Zn(0001)/monolayer GeSe contact | ML-r²SCAN+rVV10 | unrelaxed W_sep: 0.59 J/m^2
Hf(0001)/monolayer BiOI contact | ML-r²SCAN+rVV10 | unrelaxed W_sep: 1.00 J/m^2
ZrC(100)/monolayer MoSSe (S side down) contact | ML-r²SCAN+rVV10 | unrelaxed W_sep: 0.64 J/m^2
monolayer BiOI on Tl(10-10) | ML-r²SCAN+rVV10 | unrelaxed W_sep: 0.32 J/m^2
PtTe/monolayer GaSe contact | ML-r²SCAN+rVV10 | unrelaxed W_sep: 0.28 J/m^2
monolayer GaTe on TaN(110) | ML-r²SCAN+rVV10 | unrelaxed W_sep: 1.56 J/m^2
Pt(100)/monolayer BiOCl contact | ML-r²SCAN+rVV10 | unrelaxed W_sep: 0.65 J/m^2
HfSiS/monolayer MoTe₂ contact | ML-r²SCAN+rVV10 | unrelaxed W_sep: 0.32 J/m^2